Rough figures, taken from calculations and perturbed at random.

Checked the approximate hybrid DFT (HSE06) interfacial segregation energy (Si bulk reference) for a substitutional P impurity (Ge or Si site) at the Si0.5Ge0.5-on-Si(110) interface (1.19×10¹⁴ per cm²) (remark: the alloy is an ordered stand-in) and got about -0.01 eV.
The approximate DFT (r2SCAN) number for the segregation energy from bulk Si0.25Ge0.75 of interstitial Li at the Ge/Si0.25Ge0.75(001) interface (0.79×10¹⁴ per cm²) (remark: the alloy is an ordered stand-in) is about 0.02 eV.
System: Sn_Al or Sn_In at the In0.5Al0.5As/InP(001) interface (1.43×10¹⁴ per cm²); functional: approximate hybrid DFT (HSE06); segregation energy from bulk In0.5Al0.5As: 0.0 eV.
Density functional theory with approximate hybrid DFT (HSE06) puts the segregation energy from bulk In0.5Ga0.5P for Sc_Ga or Sc_In at the In0.5Ga0.5P/GaAs(001) interface (1.56×10¹⁴ per cm²) at about 0.14 eV.
In the approximate hybrid DFT (HSE06) description of Se in place of N at the interface of Al0.25Ga0.75N on GaN(0001) (2.85×10¹⁴ per cm²), the segregation energy from bulk GaN is about -0.03 eV.
Within approximate hybrid DFT (HSE06), the segregation energy from bulk Al0.5Ga0.5As for the Bi-on-As substitutional defect at the interface of Al0.5Ga0.5As on (001)-oriented GaAs (1.56×10¹⁴ per cm²) comes to -0.14 eV.
Here the segregation energy from bulk In0.5Ga0.5As for the S-on-As substitutional defect at the interface of In0.5Al0.5As on (001)-oriented In0.5Ga0.5As (1.44×10¹⁴ per cm²) is given by approximate hybrid DFT (HSE06) as about 0.07 eV.
[approximate hybrid DFT (HSE06)] The segregation energy from bulk Si0.75Ge0.25 for a substitutional C impurity (Ge or Si site) at the Si0.75Ge0.25-on-Si(110) interface (1.19×10¹⁴ per cm²) (remark: the alloy is an ordered stand-in) is about 0.0 eV.
Modelling Be_Al or Be_In at the In0.5Al0.5As/InP(001) interface (1.43×10¹⁴ per cm²) with approximate hybrid DFT (HSE06), one finds that the segregation energy from bulk InP is about -0.19 eV.
For the segregation energy from bulk Si0.75Ge0.25 for a substitutional S impurity (Ge or Si site) at the Si0.75Ge0.25-on-Si(110) interface (1.19×10¹⁴ per cm²) (remark: the alloy is an ordered stand-in), the approximate DFT (r2SCAN) value is -0.1 eV.
Property: interfacial segregation energy (Si bulk reference); system: Se in place of Ge or Si at the interface of Ge on Si(110) (0.8×10¹⁴ per cm²); approximate DFT (r2SCAN) value: -0.1 eV.
This section concerns a substitutional Zn impurity (Ge or Si site) at the Si0.75Ge0.25-on-Si(110) interface (0.6×10¹⁴ per cm²) (remark: the alloy is an ordered stand-in), whose interfacial segregation energy (Si bulk reference) in approximate DFT (r2SCAN) is about -0.3 eV.
This section concerns Te in place of Sb at the interface of InAs on GaSb(001) (1.33×10¹⁴ per cm²), whose segregation energy from bulk GaSb in approximate hybrid DFT (HSE06) is -0.2 eV.
In the approximate hybrid DFT (HSE06) description of Zn_Al or Zn_Ga at the Al0.5Ga0.5As/GaAs(001) interface (1.56×10¹⁴ per cm²), the segregation energy from bulk Al0.5Ga0.5As is -0.04 eV.
